# Approximate values from a learned model for materials that may not exist (not first-principles results)

With ML-r2SCAN meta-GGA, we obtain for intermetallic La6Fr2Pd (C2/m, monoclinic) a smallest principal value of unscreened ħω_p of 1.76 eV. Calculations on intermetallic DyInTl (P63/mmc, hexagonal) with ML-r2SCAN meta-GGA yield a smallest principal value of unscreened ħω_p of 3.45 eV. Calculations on intermetallic Pr4Co10In21 (C2/m, monoclinic) with ML-r2SCAN meta-GGA yield a smallest principal value of unscreened ħω_p of 1.39 eV. Calculations on intermetallic BaZr2Zn20Pt2 (R-3m, rhombohedral) with ML-r2SCAN meta-GGA yield a smallest principal value of unscreened ħω_p of 3.07 eV. With ML-r2SCAN meta-GGA, we obtain for intermetallic LaHf2Zn3 (P4/mmm, tetragonal) a smallest principal value of unscreened ħω_p of 1.91 eV. With ML-r2SCAN meta-GGA, we obtain for intermetallic Hf3Ni2PtCu3 (P-62m, hexagonal) a smallest principal value of unscreened ħω_p of 2.91 eV. With ML-r2SCAN meta-GGA, we obtain for YAuAl4Zr2 (R-3m) a smallest principal value of unscreened ħω_p of 2.51 eV. Calculations on Cu6ZnIn (R-3c) with ML-r2SCAN meta-GGA yield a smallest principal value of unscreened ħω_p of 7.80 eV. Calculations on Ba2La2InPd4Au (C2/m, monoclinic) with ML-r2SCAN meta-GGA yield a smallest principal value of unscreened ħω_p of 2.16 eV. With ML-r2SCAN meta-GGA, we obtain for TaGe4Zn3 (I4/mmm, tetragonal) a smallest principal value of unscreened ħω_p of 2.82 eV. With ML-r2SCAN meta-GGA, we obtain for intermetallic Cr2CoNi6 (Fmmm, orthorhombic) a smallest principal value of unscreened ħω_p of 3.10 eV. With ML-r2SCAN meta-GGA, we obtain for VRhIrPt (Pmmm) a smallest principal value of unscreened ħω_p of 5.41 eV.